Estimated by a model fitted to DFT

Crystal & Method & Remark & Interfacial work of separation [J/m^2] \\
\hline
I4/mcm Ta2Si(101) covered by P-3m1 Ag2F(10-10) & surrogate r2SCAN+rVV10 & - & 2.8 \\
Ba(110)/OsO2(110) (rutile type) interface & surrogate r2SCAN+rVV10 & this method has passed no lab check, and failed one on pairs that react & 2.8 \\
R-3m NiBr2(0001) covered by Pm-3m NdHg(111) & surrogate r2SCAN+rVV10 & this method failed a lab check: work of separation & 0.9 \\
Pm-3m TiRu(110) covered by P42/n Hf3Ge(110) & surrogate r2SCAN+rVV10 & - & 4.4 \\